A fitted model's guesses for possibly hypothetical materials:

We ran ML-DFT (r2SCAN) on a dilute Ba solute in Hf (P6/mmm) and found that its enthalpy of solution from the pure element is 3.09 eV.